Estimates for ideal, clean interfaces

estimated r2SCAN+rVV10 run on SiO₂(001) (I4̄2d)/Ag₂O₃(010) (Fdd2) junction finished: ideal work of separation = 1.98 J/m2
estimated r2SCAN+rVV10 run on Pd₃B(001) (Pnma)/Ti(0001) (P6₃/mmc) junction finished: ideal work of separation = 4.51 J/m2
estimated r2SCAN+rVV10 run on CoAl(111) (Pm3̄m)/Rh(100) (Fm3̄m) junction finished: ideal work of separation = 4.89 J/m2
estimated r2SCAN+rVV10 run on RuAl(110) on MgTiO3(10−14) (ilmenite structure) (remark: this method failed a lab check: a work of adhesion's change between two substrates) finished: ideal work of separation = 1.39 J/m2
estimated r2SCAN+rVV10 run on Pnma YScO3(110) on R-3 La4Ti3O12(01-12) finished: ideal work of separation = 2.3 J/m2
estimated r2SCAN+rVV10 run on Fd-3m LaPt2(110) on P63/mcm Zr5Si3(10-10) finished: ideal work of separation = 3.97 J/m2
estimated r2SCAN+rVV10 run on ZrGe(010) (Pnma)/CuAu(101) (P4/mmm) junction finished: ideal work of separation = 2.54 J/m2
estimated r2SCAN+rVV10 run on IrO₂(100) (P4₂/mnm)/SrAl₄O₇(001) (C2/c) junction (remark: this method failed a lab check: work of separation) finished: ideal work of separation = 2.25 J/m2
estimated r2SCAN+rVV10 run on Ta₂GaC(0001) (P6₃/mmc)/MoO₂(001) (P4₂/mnm) junction finished: ideal work of separation = 3.52 J/m2
estimated r2SCAN+rVV10 run on BeO(101̄0)/Ru(0001) interface (remark: this method failed a lab check: a work of adhesion's change between two substrates) finished: ideal work of separation = 0.9 J/m2
estimated r2SCAN+rVV10 run on Ir₃Si(001) (I4/mcm)/Ta(110) (Im3̄m) junction finished: ideal work of separation = 6.46 J/m2
estimated r2SCAN+rVV10 run on TiSi(001) (Pnma)/Nb₃Ge(111) (Pm3̄n) junction finished: ideal work of separation = 3.78 J/m2